Estimated by a model fitted to DFT

## hcp Ru, Cr_Ru + V_Ru complex
estimated r2SCAN results
migration barrier: 2.12 eV

## Nb (Im-3m), Pt migration by the vacancy mechanism, bcc, on Nb's site, paired with a vacancy of Nb
ML-r2SCAN results
hopping barrier for long-range diffusion: 1.38 eV

## garnet Y3Al5O12, interstitial Zr atom, q = +4
estimated r2SCAN results
migration enthalpy: 1.63 eV

## NiSi2 (Fm-3m), Pt_Si–V_Si complex, fluorite-type
surrogate r2SCAN results
activation energy for migration: 1.89 eV